A fitted model's guesses for possibly hypothetical materials (not calculations)

Crystal & Symmetry & Case & Functional & Remark & Result \\
\hline
zirconium carbide/diamond(001) stack & - & - & ML-r²SCAN with HSE06 band edges & this method failed a lab check & barrier height Φ$_{Bn}$ 4.14 eV \\
triclinic Ba$_{15}$Mg$_{2}$Np$_{7}$Zn$_{7}$O$_{45}$ & P$\bar{1}$ & - & ML-r²SCANh & - & formation energy per atom -2.92 eV atom⁻¹ \\
cubic Bi$_{12}$SiSe$_{20}$ & I23 & - & ML-HSE06 & - & low-frequency dielectric constant 48.5 \\
AcZnInHgCl2O12 & P312 & - & ML-r2SCAN & - & hole effective mass 6.3 mₑ \\
Y16Zr15SiO56 & R-3m & (10-14) surface, from the bulk band edges & ML-HSE06 & - & valence band maximum below the vacuum level 6.51 eV \\
gold(111) on top of Ca-ended calcium stannate (010) (orthorhombic perovskite structure) & - & - & ML-r²SCAN+rVV10 with HSE06 band edges & - & barrier height Φ$_{Bn}$ 1.62 eV \\
Si0.0625Ge0.9375/Al0.5625Ga0.4375As on Si(001) & - & - & ML-HSE06+SOC & this method failed a lab check & valence band offset E$_{v}$(first layer) − E$_{v}$(second layer) 0.89 eV \\
InAl4Sb5 & Imm2 & - & ML-r²SCAN and r²SCAN+rVV10 & - & low-frequency dielectric constant 12.2 \\
orthorhombic Sr$_{4}$NiBi$_{8}$ & Pmm2 & - & ML-r2SCAN & - & formation energy per atom -0.58 eV atom⁻¹ \\
trigonal Sr$_{3}$CoRu$_{2}$O$_{9}$ & P$\bar{3}$m1 & - & ML-r²SCAN+U & - & low-frequency dielectric constant 29.9 \\
a-In$_{2}$O$_{3}$-SnO$_{2}$-MgO-GeO$_{2}$ (21.8 mol% GeO$_{2}$, 21.2 mol% In$_{2}$O$_{3}$ and 20.6 mol% MgO, balance SnO$_{2}$) & - & - & ML-r2SCAN & a learned potential made the glass & dielectric constant κ (static) 13.6 \\
tetragonal Ir$_{5}$Mn$_{4}$Fe & P4/mmm & - & ML-r2SCAN & - & predicted energy gap 0.00 eV \\
trigonal Cu$_{18}$Sc$_{17}$VO$_{36}$ & P$\bar{3}$m1 & Be$_{i}$ defect & an ML model of the study of a defect (r²SCAN, against HSE06's band edges, with one trapped carrier's self-interaction removed) & further charges may be stable & ΔE$_{f}$ of the defect at midgap under optimal growth conditions for its formation 3.60 eV \\
hexagonal SrCrC & P6$_{3}$/mmc & - & ML-PBEsol & - & shear modulus G 40.8 GPa \\
orthorhombic Sr$_{2}$MnHfS$_{5}$ & Cmc2$_{1}$ & at 300 K & ML-r2SCAN & - & lattice thermal conductivity κ$_{pure}$ of isotopically pure material 1.46 W/mK \\
cubic TiPt$_{2}$Sn & Fm$\bar{3}$m & - & ML-r2SCAN & - & resistivity ρ at 300 K 97 uOhm cm \\
rhombohedral Sb$_{2}$Te$_{2}$S & R$\bar{3}$m & - & ML-rev-vdW-DF2 & - & formation energy per atom -0.18 eV atom⁻¹ \\
In(101) on V-ended V3Si(111) (A15 structure) & - & - & ML-r²SCAN+rVV10 & this method failed a lab check & interface separation energy 2.57 J/m² \\
Er2InGaRh2Au2 & Cm & - & ML-r2SCAN & - & resistivity ρ at 300 K 34.0 uOhm cm \\
LuAgTeS & Iba2 & (100) surface & an ML model of the study of adsorption in HSE06 (starting from r²SCAN+rVV10's structures) & - & HSE06-calculated oxygen adsorption energy ΔE_O 0.88 eV \\
junction between La$_{0.5}$Bi$_{0.5}$InO$_{3}$ and strontium stannate grown on BaZr$_{0.5}$Ti$_{0.5}$O$_{3}$(001) & - & - & an ML model of a dielectric-dependent hybrid+SOC & this method failed a lab check & conduction band offset E$_{c}$(second layer) − E$_{c}$(first layer) -1.22 eV \\
orthorhombic Zr$_{3}$MnNi$_{2}$ & Cmmm & - & ML-r2SCAN & - & formation energy per atom -0.21 eV atom⁻¹ \\
Au & Fm-3m & dilute Mn solute & ML-r2SCAN & - & heat of solution ΔH$_{sol}$ from the pure element -0.88 eV \\
Pt2GeZr3O12 & I41md & - & ML-r²SCAN+U & - & predicted energy gap 1.53 eV \\